Rough figures, taken from calculations and perturbed at random

Task: estimate the approximate hybrid DFT (HSE06) result for C on O's site next to Lu on Hf's site in monoclinic HfO2 [P21/c].
Answer: pair binding energy (positive means attraction) for C_O^+3 + Lu_Hf^-1 ⇌ (C_O-Lu_Hf)^+2 1.03 eV

Task: estimate the approximate DFT (r2SCAN) result for interstitial copper diffusion in cubic ZnS [F-43m] (zinc-blende, q=+1).
Answer: 3D migration barrier 0.34 eV

Task: estimate the approximate hybrid DFT (HSE06) result for a sodium-for-copper substitution complexed with a sodium-for-copper substitution in cuprite (Cu2O).
Answer: pair binding energy (positive means attraction) for Na_Cu^0 + Na_Cu^0 ⇌ (Na_Cu-Na_Cu)^0 0.02 eV

Q: What does approximate hybrid DFT (HSE06) give for a missing indium atom complexed with a nitrogen-for-oxygen substitution in bixbyite In2O3?
A: The pair binding energy (positive means attraction) for N_O^+4 + V_In^0 ⇌ (N_O-V_In)^+4 is 5.14 eV.

Q: What does approximate hybrid DFT (HSE06) give for a missing gallium atom complexed with a sulfur-for-nitrogen substitution in hexagonal GaN (remark: S_N–v_Ga can rearrange into a lower defect)?
A: The (0/−1) thermodynamic transition level above the valence band edge is 1.22 eV.

Task: estimate the approximate DFT (r2SCAN) result for interstitial titanium diffusion in cubic InP [F-43m] (zinc-blende, q=+2, unpaired electrons: 2).
Answer: 3D migration barrier 1.21 eV

Q: What does approximate hybrid DFT (HSE06) give for a silicon-for-yttrium substitution complexed with a hafnium-for-yttrium substitution in cubic Y2O3 [Ia-3]?
A: The pair binding energy (positive means attraction) for Hf_Y^-1 + Si_Y^-1 ⇌ (Hf_Y-Si_Y)^-2 is 0.94 eV.

Task: estimate the approximate hybrid DFT (HSE06) result for O on C's site next to P on C's site in C [Fd-3m].
Answer: (0/−1) thermodynamic transition level above the valence band edge 2.16 eV

Task: estimate the approximate hybrid DFT (HSE06) result for an oxygen-for-carbon substitution complexed with a carbon-on-silicon antisite in 4H-SiC.
Answer: (+2/+1) thermodynamic transition level above the valence band edge 1.56 eV

Task: estimate the approximate hybrid DFT (HSE06) result for an yttrium-for-hafnium substitution complexed with a strontium-for-hafnium substitution in monoclinic ordered Hf0.5Zr0.5O2 [Pc] (an ordered alloy).
Answer: pair binding energy (positive means attraction) for neutral defects 0.34 eV

Q: What does approximate hybrid DFT (HSE06) give for hydrogen at an interstitial site complexed with hydrogen at an interstitial site in hexagonal La2O3?
A: The pair binding energy (positive means attraction) for H_i^-1 + H_i^-1 ⇌ (H_i-H_i)^-2 is 0.18 eV.

Task: estimate the approximate DFT (r2SCAN) result for nickel-vacancy-assisted migration of nickel-site zirconium in cubic Ni [Fm-3m] (fcc).
Answer: 3D migration barrier 1.52 eV

Q: What does approximate hybrid DFT (HSE06) give for a zinc-for-gallium substitution complexed with an oxygen-for-phosphorus substitution in zinc-blende GaP?
A: The (0/−2) thermodynamic transition level above the valence band edge is 1.8 eV.

Task: estimate the approximate DFT (r2SCAN) result for interstitial aluminum diffusion in hexagonal WS2 [P63/mmc] (bulk 2H, q=+1) (remark: r2SCAN's barrier changed by -0.12 eV from the smaller supercell to the larger, so it may not be converged in the cell's size).
Answer: migration barrier in the (0 0 1) plane 1.46 eV

Q: What does approximate hybrid DFT (HSE06) give for a substitutional tellurium dopant complexed with a substitutional tin dopant in diamond cubic Si [Fd-3m]?
A: The (+1/0) thermodynamic transition level above the valence band edge is 0.91 eV.

Task: estimate the approximate hybrid DFT (HSE06) result for a missing oxygen atom complexed with a copper-for-zinc substitution in wurtzite ZnO.
Answer: pair binding energy (positive means attraction) for Cu_Zn^0 + V_O^0 + e⁻ ⇌ (Cu_Zn-V_O)^-1 1.49 eV

Task: estimate the approximate hybrid DFT (HSE06) result for P on Si's site next to P on Si's site in Si2N2O [Cmc21] (remark: some electrons of P_Si–P_Si(-4) may be the host's own; P_Si–P_Si(-4) may not be converged).
Answer: (−2/−4) thermodynamic transition level above the valence band edge 6.38 eV

Q: What does approximate DFT (r2SCAN) give for P migration by the vacancy mechanism in BAs [F-43m] (zinc-blende, on As's site, paired with a vacancy of As, charge +1) (remark: r2SCAN's barrier changed by +0.53 eV from the smaller supercell to the larger, so it may not be converged in the cell's size; The final single points moved r2SCAN's barrier by -0.16 eV, so it depends on the k-points, or on which electronic state a run finds; In r2SCAN the search met a form with two or more host atoms on other elements' sites, 4.3 eV under the path's top; In r2SCAN a state with 2 unpaired electrons is lower at the lowest form or the saddle, and no path was calculated in it)?
A: The 3D migration barrier is 6.04 eV.

Q: What does approximate hybrid DFT (HSE06) give for an oxygen-for-nitrogen substitution complexed with a hafnium-for-aluminum substitution in wurtzite AlN [P63mc]?
A: The pair binding energy (positive means attraction) for Hf_Al^-1 + O_N^-1 ⇌ (Hf_Al-O_N)^-2 is 1.66 eV.

Task: estimate the approximate hybrid DFT (HSE06) result for a lanthanum-for-zirconium substitution complexed with a calcium-for-zirconium substitution in monoclinic ZrO2 [P21/c] (remark: the host may rearrange around Ca_Zr–La_Zr(0); the host may rearrange around Ca_Zr–La_Zr(-1)).
Answer: (0/−1) thermodynamic transition level above the valence band edge 0.25 eV

Q: What does approximate hybrid DFT (HSE06) give for an oxygen-for-arsenic substitution complexed with a carbon-for-arsenic substitution in zinc-blende AlAs?
A: The pair binding energy (positive means attraction) for neutral defects is 2.36 eV.

Task: estimate the approximate DFT (r2SCAN) result for interstitial tin diffusion in hexagonal BN [P63/mmc] (hexagonal, q=+2).
Answer: migration barrier in the (0 0 1) plane 0.13 eV

Task: estimate the approximate hybrid DFT (HSE06) result for Zn on Ga's site next to a vacancy of Ga in InGaZnO4 [P2/m] (an ordered alloy) (remark: the host may rearrange around Zn_Ga–v_Ga(+2); Zn_Ga–v_Ga(+2) has rearranged away from the named sites; Zn_Ga–v_Ga(+1) can rearrange into a lower defect; the host may rearrange around Zn_Ga–v_Ga(+1)).
Answer: (+2/+1) thermodynamic transition level below the conduction band edge 2.88 eV

Q: What does approximate hybrid DFT (HSE06) give for N on Se's site next to P on Se's site in 2H-WSe2 [P63/mmc] (remark: N_Se–P_Se(-2) has its parts in two layers)?
A: The (−1/−2) thermodynamic transition level above the valence band edge is 0.9 eV.

Q: What does approximate DFT (r2SCAN) give for oxygen-vacancy-assisted migration of oxygen-site nitrogen in tetragonal SnO2 [P42/mnm] (rutile, q=+1)?
A: The migration barrier E_m in the [0 0 1] direction is 2.25 eV.

Task: estimate the approximate hybrid DFT (HSE06) result for a zinc-for-aluminum substitution complexed with a lanthanum-for-aluminum substitution in alpha-Al2O3 (remark: La_Al–Zn_Al(+3) may not be converged; the host may rearrange around La_Al–Zn_Al(+3)).
Answer: pair binding energy (positive means attraction) for Fermi level at the valence band maximum 0.11 eV

Task: estimate the approximate DFT (r2SCAN) result for H migration by the interstitial mechanism in YF3 [Pnma] (orthorhombic, charge -1).
Answer: 3D migration barrier 0.68 eV

Q: What does approximate hybrid DFT (HSE06) give for a sodium-for-magnesium substitution complexed with a boron-for-magnesium substitution in cubic MgO [Fm-3m]?
A: The pair binding energy (positive means attraction) for neutral defects is 6.76 eV.

Q: What does approximate hybrid DFT (HSE06) give for Be on Ga's site next to Sn on Ga's site in zinc-blende GaAs [F-43m]?
A: The pair binding energy (positive means attraction) for neutral defects is 1.85 eV.

Q: What does approximate hybrid DFT (HSE06) give for a boron-for-silicon substitution complexed with an aluminum-for-silicon substitution in β-Si3N4?
A: The pair binding energy (positive means attraction) for Al_Si^-1 + B_Si^0 ⇌ (Al_Si-B_Si)^-1 is 0.25 eV.

Q: What does approximate hybrid DFT (HSE06) give for Al on Ga's site next to a vacancy of Ga in β-Ga2O3 [C2/m] (remark: Al_Ga–v_Ga can rearrange into a lower defect)?
A: The (0/−1) thermodynamic transition level above the valence band edge is 1.51 eV.

Q: What does approximate hybrid DFT (HSE06) give for fluorine at an interstitial site complexed with a missing germanium atom in zinc-blende Si0.5Ge0.5 (an ordered alloy) (remark: v_Ge–F_i can rearrange into a lower defect; v_Ge(-1) can rearrange into a lower defect; F_i can rearrange into a lower defect)?
A: The pair binding energy (positive means attraction) for V_Ge^-1 + F_i^-1 ⇌ (V_Ge-F_i)^-2 is 2.57 eV.